Estimates, from a fitted model

# ML-estimated Young's modulus [GPa]; ML-estimated ΔH_f [eV/atom]
Ti2SiC | 296 -0.85
Ti0.94Ni0.06 | 81 -0.04
Ta₀.₁Nb₀.₉C | 483 -0.73
Zr₀.₄Nb₀.₆C₀.₉₄ [Fm3̄m] | 473 -0.91
BrPd | 30.9 -0.36
Mo₅HgC₂ | 278 -0.06
Fe₈Mn₅Eu₃Si₉ | 197 -0.43
Zr4HfC4P | 359 -1.17
Mo3H2C4N | 277 -0.07
Lu₀.₁₂Sc₀.₈₈MnSi | 175 -0.66
Ta₀.₅Ti₀.₅C₀.₉₇ | 525 -0.93
B2Sb2Au [Cmmm] | 122 0.22
Mo₀.₈₅Pt₀.₁₅ | 301 -0.06
Pr₄Ru₂In₀.₁₉₇Sb₀.₇₈₈Ge₄ | 114 -0.84
Rb3AlCl6 | 18.8 -2.18